ML-r2SCAN+rVV10 gives ScWAs3 (scandium tungsten arsenide) (space group P-1, #2) an E_form of -0.55 eV per atom.
ML-r2SCAN+U predicts that ordered Mo0.9375W0.0625O2 (space group Fmmm, #69) has a B0 of 249 GPa.